Estimates, from a fitted model

ML-estimated band gap [electron-volts]:
KB(IO3)4 | 4.08
CsVPbO4 | 3.14
La2O3Fe2Se0.34S1.66 | 1.60
CsEr7S11 | 2.09
DyLuSe3 | 1.69
Ba2Er2O5 | 4.76
Sr2V4(TeO6)3 | 2.53
Ba0.75SrMg0.25Ru2O6 | 0.31
TlAs2Ru2Se4Br7 | 1.44
AgAl0.94Co0.06Te2 | 2.09
La0.12Sm3.88Se3O4 | 1.87
Mg0.71Mn0.29SiN2 | 4.35
La3AgSn0.95Hf0.05Se7 | 1.80
Ta2C2O7 | 3.39
BaAgPSe4 | 2.40
AlI3Br6 | 1.90